ML estimates for real and hypothetical materials:

crystal & space group & method & remark & result \\
\hline
Ca2Au4InGe3 & P-4m2 & ML-r2SCAN & - & G-modulus 21.5 GPa \\
amorphous B75Al25 oxynitride with 49% N & - & ML-r2SCAN+rVV10 & a learned potential made the glass & tensile modulus 105 GPa \\
NaYS2(10-14) grown on KNdTe2(0001) & - & ML-r2SCAN+rVV10 with HSE06 band edges & 4f levels left out & valence band offset ΔEv (positive if lower in KNdTe2) -2.56 eV \\
In0.8125Al0.125Ga0.0625As/In0.3125Al0.6875As heterojunction (substrate: InP(001)) & - & ML-HSE06 + SOC & this method failed a lab check & conduction band offset ΔEc (positive if lower in In0.8125Al0.125Ga0.0625As) 0.79 eV \\